Learned estimates of DFT results for possibly hypothetical materials.

- CsAlTe₂ (space group #15): ML-r²SCAN+rVV10 bulk modulus 15.5 GPa
- ReCuAl₂ (space group #123): ML-DFT (r2SCAN) bulk modulus 187 GPa
- AgCd₄Zn₁₂Mn₂AlTe₂₀ (space group #82): ML-DFT (r2SCAN) bulk modulus 45.9 GPa
- Rb3La2Br9 (space group R-3c): ML-r²SCAN+rVV10 bulk modulus 16.0 GPa
- BaY₂C₆N₉ (space group #12): ML-DFT (r2SCAN) bulk modulus 69 GPa
- MnRh2S4 (space group Fd-3m): ML-DFT (r2SCAN) bulk modulus 105 GPa
- NiOF (space group Immm): ML-r²SCAN+rVV10 bulk modulus 139 GPa
- Cs₂NaAcF₆ (space group #225): ML-DFT (r2SCAN) bulk modulus 34.5 GPa
- Cu₄Rh₂GaY (space group #187): ML-DFT (r2SCAN) bulk modulus 143 GPa
- V₁₂Si₇Pt₂₁ (space group #139): ML-DFT (r2SCAN) bulk modulus 214 GPa
- TlCuO (space group #62): ML-DFT (r2SCAN) bulk modulus 18.7 GPa
- Li₄Ga₃Fe₂₄Co₉Pt₆ (space group #194): ML-DFT (r2SCAN) bulk modulus 155 GPa
- Pd₈GeP₂ (space group #12): ML-DFT (r2SCAN) bulk modulus 165 GPa
- NaPtB₃O₇ (space group #33): ML-DFT (r2SCAN) bulk modulus 84 GPa
- Al₂Zn₄S₇ (space group #3): ML-DFT (r2SCAN) bulk modulus 62 GPa
- Y₆TiNb₅ (space group #65): ML-DFT (r2SCAN) bulk modulus 68 GPa
- CaCu₁₀Ag (space group #47): ML-DFT (r2SCAN) bulk modulus 119 GPa
- Rb₄Sn₃BC₈S₂₄ (space group #5): ML-r²SCAN+rVV10 bulk modulus 16.6 GPa
- Ca₅Mn₂Cr₃N₁₀ (space group #4): ML-r²SCAN+rVV10 bulk modulus 116 GPa
- GaCrTe₃ (space group #148): ML-r²SCAN+rVV10 bulk modulus 32.8 GPa
- TaNbMn2 (space group P4/mmm): ML-DFT (r2SCAN) bulk modulus 253 GPa
- Ni₃Be (space group #139): ML-DFT (r2SCAN) bulk modulus 212 GPa
- Mn₂Pt₅Cu (space group #65): ML-DFT-PBEsol bulk modulus 227 GPa
- Na₂BeZnIn₃Ga₃Bi₈ (space group #166): ML-r²SCAN+rVV10 bulk modulus 35.2 GPa